Machine-learning estimates, not calculations

crystal	space group	case	theory	remark	result
monoclinic HfO2	-	Cd substituting for Hf next to a single Sn atom replacing Hf	estimated HSE06	-	binding energy with pair and constituents neutral 0.21 eV
SiC	P63mc	migration of interstitial Mn, 4H, charge -1	ML-predicted r2SCAN	-	migration barrier 2.44 eV
monoclinic ZrO2	-	1NN complex of one Ga atom in place of a host Zr atom with the N_i defect	estimated HSE06	-	complex binding energy, Ga_Zr(-1) + N_i(-1) → Ga_Zr–N_i(-2) 0.3 eV
α-Al2O3	-	nearest-neighbor pair of substitutional tin on the aluminum sublattice and carbon replacing an oxygen atom	surrogate HSE06	shallow levels aren't counted	ε(+5/+4) referenced to the valence band edge 1.11 eV